We used a machine-learned model to estimate what the named method would give for every value below; these are not calculations or measurements. Some random noise has been added.

Entry for a film of CuZn(110) on ZrN(001) with Cl at a coverage of 0.19 ML at the interface (remark: not checked against measurements): surrogate r²SCAN relaxed work of adhesion = 0.3 J m⁻².
The short answer is that the surrogate r²SCAN impurity-modified work of separation for Ba(110) on VC(110) with 9.2 atoms/nm² of O where the two meet (remark: not checked against measurements) is about 2.03 J m⁻².
For the film-substrate work of separation (including relaxation, with the impurity remaining on the surface where it is more stable) of the Au(111)/B-terminated W₂B(001) junction incorporating 13.0 F atoms per square nanometre (remark: this method has passed no lab check, and failed one on pairs that react), surrogate r²SCAN+rVV10 yields 0.4 J m⁻².
For Ag(111) on IrO₂(100) with F at an areal density of 2.8 nm^-2 where the two meet (remark: not checked against measurements), the relaxed work of separation expected from surrogate r²SCAN is about 1.18 J m⁻².
For a system consisting of the interface between Al₃Sc(111) and Ti-terminated TiB₂(0001) containing 3.9e14 atoms/cm² of Si (remark: not checked against measurements), the surrogate r²SCAN separation energy per unit area (after relaxation, impurity kept on the side that minimizes the energy) is about 3.1 J m⁻².
The surrogate r²SCAN+rVV10 relaxed separation energy per unit area for the Ru(0001)/ε-TaN-type TaN(112̄0) junction incorporating C at a coverage of 1/2 ML (remark: this method has passed no lab check, and failed one on pairs that react) is 2.49 J m⁻².
Our surrogate r²SCAN+rVV10 estimate of the relaxed interfacial work of separation for LaScO₃(001) covered first with H at 7.5 atoms per nm² and then with RuAl(110) (remark: this method failed a lab check: a work of adhesion's change between two substrates) is 1.5 J m⁻².
Method: surrogate r²SCAN; property: relaxed work of separation (cost per unit area of detaching the film, with the impurity on the more favourable face); structure: the Ce(001)-on-TaSi₂(101̄1) interface carrying an amount of F equivalent to 0.40 ML (remark: not checked against measurements); value: 2.39 J m⁻².
For the interface between TiN(001) and NiGe(210) containing N at 8.0 atoms per nm² (remark: this method has passed no lab check, and failed one on pairs that react), the film-substrate work of separation (including relaxation, with the impurity remaining on the surface where it is more stable) expected from surrogate r²SCAN+rVV10 is 1.4 J m⁻².
Surrogate r²SCAN+rVV10 relaxed adhesion energy (work per area to split the interface, minimized over which surface keeps the impurity) for an overlayer of Sb(0001) on TiSi(210) with 10.3 atoms of C per square nanometre at the buried interface (remark: this method has passed no lab check, and failed one on pairs that react): 0.5 J m⁻².
In the case of the Al(001)-on-MoSi₂(001) interface carrying a sheet density of 1.1e15 H atoms per cm² (remark: not checked against measurements), the interfacial work of separation from surrogate r²SCAN is 0.5 J m⁻².
Note that the surrogate r²SCAN work of adhesion (energy per area to part the interface into relaxed surfaces, leaving the impurity where the energy is lower) for the Ag(001)/Ti₂N(101) junction incorporating N at 1/3 monolayer coverage (remark: not checked against measurements) is 1.86 J m⁻².
Next is TaB(111) coated with La(111), with N at 3/4 monolayer coverage at the boundary (remark: this method has passed no lab check, and failed one on pairs that react), where surrogate r²SCAN+rVV10 puts the relaxed work of separation at 2.73 J m⁻².
The short answer is that the surrogate r²SCAN relaxed separation work (lower of the values for leaving the impurity on the film or on the substrate) for an interface holding B at an areal density of 9.5 nm^-2 between Ba(110) and Sc₂O₃(110) (remark: not checked against measurements) is 0.8 J m⁻².
Surrogate r²SCAN+rVV10 puts the work of separation after relaxation for the Ir(001)/β-gallia-type Al₂O₃(100) junction incorporating 3.1 atoms/nm² of N (remark: this method failed a lab check: a work of adhesion's change between two substrates) at about 0.61 J m⁻².
Using surrogate r²SCAN+rVV10, we find that the relaxed work of separation (impurity left on the energetically preferred surface) for Cd(0001) in contact with NiGe(111) across an interface containing C at an areal density of 7.4 nm^-2 (remark: this method has passed no lab check, and failed one on pairs that react) is 0.51 J m⁻².
Question: For the W(110)/MoSi₂(101) boundary decorated with F at 4.3 atoms per nm² (remark: this method has passed no lab check, and failed one on pairs that react), what is the impurity-modified work of separation in surrogate r²SCAN+rVV10? Answer: 2.3 J m⁻².
